Surrogate-model predictions

Formula	Method	Remark	W<sub>sep</sub> [J/m²]
pentatantalum trisilicide (101)/strontium metaantimonate (10-11)	ML-estimated r²SCAN+rVV10	this method failed a lab check: work of separation	2.68
P4/nmm InBi(102) on P63/mmc CuAlO2(11-20)	ML-estimated r²SCAN+rVV10	this method failed a lab check: work of separation	0.61